Estimated by a model fitted to DFT

Al2O3 in R-3c, Sb migration by the interstitial mechanism, corundum, charge +3 by surrogate r²SCAN → migration barrier 2.93 eV
4H-SiC in #186, nitrogen hopping between interstitial positions, q = +3 by ML-predicted r²SCAN → migration barrier 1.63 eV